Estimates for ideal, clean interfaces

Bi2Ir2O7 (100) with a NbTe2 (10-1) overlayer | ML-r2SCAN+rVV10 | work of separation: 0.61 J/m²
In (101) with a Sc2C (01-11) overlayer | ML-r2SCAN+rVV10 | work of separation: 1.74 J/m²